Ba2Y2O5 (C2/m), (001) surface, from the bulk band edges / ML-HSE06 / VBM depth below vacuum 3.38 eV
ZnLa2Se4(11-2) surface (P21/m) / ML-r2SCAN+rVV10 / VBM depth below vacuum 5.33 eV
Al2Pt9Zr(211) surface (P4/mmm) / ML-PBEsol / work function Φ 5.05 eV
amorphous Ge51B49 oxide / ML-r²SCAN (remark: a learned potential made the glass) / static relative permittivity 4.62